These calculated values have been blurred a little, so none is exact

{"formula": "h-BN", "sg": "P63/mmc, #194", "case": "complex of C substituting for N and Si substituting for B", "xc": "approximate hybrid DFT (HSE06)", "pairing energy (> 0 is attractive) for neutral pair from neutral constituents [eV]": 2.39}
{"formula": "zincblende GaAs", "sg": "F-43m, #216", "case": "complex of Mg substituting for Ga and Se substituting for As", "xc": "approximate hybrid DFT (HSE06)", "pairing energy (> 0 is attractive) for neutral pair from neutral constituents [eV]": 1.67}
{"formula": "Si-I", "case": "complex of Al on a lattice site and F in an interstitial position", "xc": "approximate hybrid DFT (HSE06)", "pairing energy (> 0 is attractive) for Al_Si¹⁻ + F_i¹⁺ ⇌ (Al_Si–F_i)⁰ [eV]": 1.83}
{"formula": "sapphire (Al2O3)", "case": "complex of C substituting for O and Ca substituting for Al", "xc": "approximate hybrid DFT (HSE06)", "pairing energy (> 0 is attractive) for C_O⁰ + Ca_Al¹⁻ ⇌ (C_O–Ca_Al)¹⁻ [eV]": 0.44}
{"formula": "4H-SiC", "case": "complex of B substituting for C and antisite Si on the C sublattice", "xc": "approximate hybrid DFT (HSE06)", "pairing energy (> 0 is attractive) for neutral pair from neutral constituents [eV]": 0.67}
{"formula": "α-quartz GeO2", "case": "complex of Si substituting for Ge and a vacant O site", "xc": "approximate hybrid DFT (HSE06)", "pairing energy (> 0 is attractive) for n-type limit, EF = Ec [eV]": -0.64}
{"formula": "beta-Ga2O3", "case": "complex of Ca substituting for Ga and Sn substituting for Ga", "xc": "approximate hybrid DFT (HSE06)", "pairing energy (> 0 is attractive) for Ca_Ga¹⁻ + Sn_Ga¹⁺ ⇌ (Ca_Ga–Sn_Ga)⁰ [eV]": 0.75}
{"formula": "wurtzite ZnO", "case": "complex of Cl substituting for O and Si substituting for Zn", "xc": "approximate hybrid DFT (HSE06)", "pairing energy (> 0 is attractive) for neutral pair from neutral constituents [eV]": -1.11}
{"formula": "zincblende CdTe", "case": "complex of Cl substituting for Te and Cl substituting for Te", "xc": "approximate hybrid DFT (HSE06)", "remark": "the host may rearrange around Cl_Te–Cl_Te(0)", "pairing energy (> 0 is attractive) for Cl_Te¹⁺ + Cl_Te¹⁺ + 2 e⁻ ⇌ (Cl_Te–Cl_Te)⁰ [eV]": -0.01}
{"formula": "monoclinic HfO2", "case": "complex of W substituting for Hf and a vacant O site", "xc": "approximate hybrid DFT (HSE06)", "pairing energy (> 0 is attractive) for W_Hf⁰ + Va_O¹⁺ ⇌ (W_Hf–Va_O)¹⁺ [eV]": 0.71}
{"formula": "ZrHfO4", "sg": "Pc, #7", "case": "complex of Ta substituting for Hf and Y substituting for Zr, ordered alloy phase", "xc": "approximate hybrid DFT (HSE06)", "remark": "some electrons of Ta_Hf–Y_Zr(-4) may be the host's own; some electrons of Ta_Hf(-3) may be the host's own", "pairing energy (> 0 is attractive) for Ta_Hf³⁻ + Y_Zr¹⁻ ⇌ (Ta_Hf–Y_Zr)⁴⁻ [eV]": -0.55}
{"formula": "hexagonal La2O3", "sg": "P-3m1", "case": "Ge on La's site next to interstitial H", "xc": "approximate hybrid DFT (HSE06)", "remark": "the host may rearrange around Ge_La–H_i(0)", "pairing energy (> 0 is attractive) for Ge_La¹⁺ + H_i¹⁻ ⇌ (Ge_La–H_i)⁰ [eV]": 0.86}
{"formula": "monoclinic ZrO2", "sg": "P21/c", "case": "Nb on Zr's site next to a vacancy of O", "xc": "approximate hybrid DFT (HSE06)", "pairing energy (> 0 is attractive) for Fermi level at the host's own trapped hole's level [eV]": -0.34}
{"formula": "α-GaN", "case": "complex of Fe substituting for Ga and P substituting for N", "xc": "approximate hybrid DFT (HSE06)", "pairing energy (> 0 is attractive) for n-type limit, EF = Ec [eV]": 0.51}
{"formula": "wurtzite AlN", "sg": "P63mc", "case": "C on N's site next to Zn on Al's site", "xc": "approximate hybrid DFT (HSE06)", "pairing energy (> 0 is attractive) for neutral pair from neutral constituents [eV]": 1.16}
{"formula": "C", "sg": "Fd-3m, #227", "case": "complex of P on a lattice site and Si on a lattice site", "xc": "approximate hybrid DFT (HSE06)", "pairing energy (> 0 is attractive) for P_C¹⁺ + Si_C⁰ ⇌ (P_C–Si_C)¹⁺ [eV]": -1.96}